Estimates for ideal, clean interfaces

At the ML-predicted r2SCAN+rVV10 level, P21/c MoO2(100) on P-3m1 SnS2(0001) (remark: this method failed a lab check: work of separation) shows an ideal work of separation of 0.47 J/m2.
At the ML-predicted r2SCAN+rVV10 level, the Pd(001)/Mo$_{2}$C(110) (ζ-Fe2N type) interface (remark: this method has passed no lab check, and failed one on pairs that react) shows an ideal work of separation of 4.21 J/m2.
At the ML-predicted r2SCAN+rVV10 level, monoclinic Nb$_{2}$Se(001) on a trigonal Co$_{2}$AlSi$_{2}$(11-20) substrate shows an ideal work of separation of 1.66 J/m2.
At the ML-predicted r2SCAN+rVV10 level, trigonal IrGe$_{4}$(10-11) on a cubic HfRu(110) substrate shows an ideal work of separation of 3.25 J/m2.
At the ML-predicted r2SCAN+rVV10 level, P21/m Ir4Si5(001) on Pm-3n V3Sn(111) shows an ideal work of separation of 4.51 J/m2.
According to ML-predicted r2SCAN+rVV10, cubic ErSb(100) on a hexagonal NdGa$_{2}$(10-12) substrate has an ideal work of separation of 1.72 J/m2.
At the ML-predicted r2SCAN+rVV10 level, orthorhombic Cr$_{3}$C$_{2}$(001) on a tetragonal ThOS(001) substrate (remark: this method failed a lab check: work of separation) shows an ideal work of separation of 2.07 J/m2.
At the ML-predicted r2SCAN+rVV10 level, tetragonal Hf$_{2}$Ge(112) on a trigonal PtS$_{2}$(0001) substrate (remark: this method failed a lab check: work of separation) shows an ideal work of separation of 2.47 J/m2.
At the ML-predicted r2SCAN+rVV10 level, the Ca(001)/Ti$_{2}$N(111) (anti-rutile type) interface (remark: this method has passed no lab check, and failed one on pairs that react) shows an ideal work of separation of 1.58 J/m2.
At the ML-predicted r2SCAN+rVV10 level, hexagonal TiSe(10-10) on a cubic ThN(100) substrate shows an ideal work of separation of 1.19 J/m2.
At the ML-predicted r2SCAN+rVV10 level, hexagonal Be(10-11) on a D0a Cu$_{3}$Al(021) substrate shows an ideal work of separation of 3.27 J/m2.
According to ML-predicted r2SCAN+rVV10, cubic YMg(100) on a B1 NdS(100) substrate has an ideal work of separation of 1.26 J/m2.
According to ML-predicted r2SCAN+rVV10, orthorhombic Sc$_{2}$S$_{3}$(001) on a cubic ScNiSb(110) substrate has an ideal work of separation of 1.18 J/m2.
At the ML-predicted r2SCAN+rVV10 level, the Ru(0001)/V-terminated V$_{2}$AlC(0001) (211 MAX type) interface (remark: this method has passed no lab check, and failed one on pairs that react) shows an ideal work of separation of 6 J/m2.
According to ML-predicted r2SCAN+rVV10, rhombohedral Sb(0001) on a tetragonal Mo$_{2}$N(101) substrate has an ideal work of separation of 2.78 J/m2.
At the ML-predicted r2SCAN+rVV10 level, P63/mmc Hf(10-11) on P-3m1 MgBr2(0001) (remark: this method failed a lab check: work of separation) shows an ideal work of separation of 0.37 J/m2.
At the ML-predicted r2SCAN+rVV10 level, α-CaF$_{2}$(111) on a cubic Mg$_{2}$Si(111) substrate shows an ideal work of separation of 0.54 J/m2.
At the ML-predicted r2SCAN+rVV10 level, cubic BaF$_{2}$(110) on a trigonal Nd$_{2}$O$_{2}$S(0001) substrate shows an ideal work of separation of 0.62 J/m2.
At the ML-predicted r2SCAN+rVV10 level, rhombohedral AlF$_{3}$(10-14) on a cubic K$_{2}$SnCl$_{6}$(110) substrate shows an ideal work of separation of 0.65 J/m2.
According to ML-predicted r2SCAN+rVV10, Cu3Au-type HfIr$_{3}$(110) on a trigonal SrMg$_{2}$As$_{2}$(0001) substrate (remark: this method failed a lab check: work of separation) has an ideal work of separation of 2.99 J/m2.
At the ML-predicted r2SCAN+rVV10 level, P6/mmm HfB2(11-20) on Pnma HfSi(001) shows an ideal work of separation of 3.19 J/m2.
According to ML-predicted r2SCAN+rVV10, cubic BaNbO$_{3}$(100) on a hexagonal Si$_{3}$N$_{4}$(10-10) substrate (remark: this method failed a lab check: work of separation) has an ideal work of separation of 2.31 J/m2.
At the ML-predicted r2SCAN+rVV10 level, the Ag(001)/SiO$_{2}$(110) (rutile structure) interface (remark: this method failed a lab check: a work of adhesion's change between two substrates) shows an ideal work of separation of 0.76 J/m2.
According to ML-predicted r2SCAN+rVV10, Li(110) on TiO2(110) (brookite structure) (remark: this method failed a lab check: a work of adhesion's change between two substrates) has an ideal work of separation of 2.56 J/m2.